Estimated by a model fitted to DFT

[estimated r2SCAN+rVV10] hexagonal WB2(0001)/orthorhombic ScSi(111): W_sep = 4.02 J/m^2
[estimated r2SCAN+rVV10] Pm-3m ZrRu(111) on Pm-3m NdHg(110): W_sep = 3.11 J/m^2
[estimated r2SCAN+rVV10] tetragonal TaRu(101)/cubic CaTe(100) (remark: this method failed a lab check: work of separation): W_sep = 1.49 J/m^2
[estimated r2SCAN+rVV10] cubic TiRu(100)/tetragonal Sn(100): W_sep = 3.86 J/m^2
[estimated r2SCAN+rVV10] tetragonal HfH2(112)/cubic YPtSb(110) (remark: this method failed a lab check: work of separation): W_sep = 2.57 J/m^2
[estimated r2SCAN+rVV10] R-3 Y6WO12(10-11) on R-3m RbTmO2(10-14): W_sep = 1.22 J/m^2
[estimated r2SCAN+rVV10] cubic TiCoSb(110)/cubic NaCl(100): W_sep = 0.43 J/m^2
[estimated r2SCAN+rVV10] cubic GaN(111)A/trigonal MgO2H2(0001): W_sep = 0.51 J/m^2
[estimated r2SCAN+rVV10] cubic MgAu(110)/cubic LaH2(110): W_sep = 1.27 J/m^2
[estimated r2SCAN+rVV10] Li(110) on RuB2(110) (ruthenium diboride structure) (remark: this method has passed no lab check, and failed one on pairs that react): W_sep = 2.72 J/m^2
[estimated r2SCAN+rVV10] hexagonal TaB2(10-12)/cubic NiMnSb(110): W_sep = 3.02 J/m^2
[estimated r2SCAN+rVV10] TaN(10-11) (P-62m)/cubic BeSe(100) (remark: this method failed a lab check: work of separation): W_sep = 1.73 J/m^2
[estimated r2SCAN+rVV10] I4/mcm Ta2Ni(211) on C2/m NbAs2(20-1): W_sep = 3.64 J/m^2
[estimated r2SCAN+rVV10] P63/mmc Co(10-11) on R-3m Ba3P2O8(0001) (remark: this method failed a lab check: work of separation): W_sep = 0.41 J/m^2
[estimated r2SCAN+rVV10] cubic CoSi2(111)/rhombohedral BaSnF6(01-12) (remark: this method failed a lab check: work of separation): W_sep = 0.57 J/m^2
[estimated r2SCAN+rVV10] P42/mnm TaO2(100) on Fm-3m Cs2TeBr6(111) (remark: this method failed a lab check: work of separation): W_sep = 0.37 J/m^2
[estimated r2SCAN+rVV10] AgMg(110)/La2SiO5(−101) (remark: this method failed a lab check: a work of adhesion's change between two substrates): W_sep = 0.91 J/m^2
[estimated r2SCAN+rVV10] cubic Nb3Au(100)/cubic Bi2Ru2O7(111): W_sep = 4.19 J/m^2
[estimated r2SCAN+rVV10] cubic PrHg(111)/cubic NdHg(111): W_sep = 2.39 J/m^2
[estimated r2SCAN+rVV10] Cd(0001)/ZrN(110) (remark: this method has passed no lab check, and failed one on pairs that react): W_sep = 2.01 J/m^2
[estimated r2SCAN+rVV10] hexagonal Ti2AlC(0001)/cubic K2Te(111) (remark: this method failed a lab check: work of separation): W_sep = 0.93 J/m^2
[estimated r2SCAN+rVV10] cubic TiIr3(110)/cubic InAs(110) (remark: this method failed a lab check: work of separation): W_sep = 2.57 J/m^2
[estimated r2SCAN+rVV10] rhombohedral KErS2(0001)/rhombohedral CsICl2(10-11): W_sep = 0.48 J/m^2
[estimated r2SCAN+rVV10] Mg(0001)/VB(111) (remark: this method has passed no lab check, and failed one on pairs that react): W_sep = 2.36 J/m^2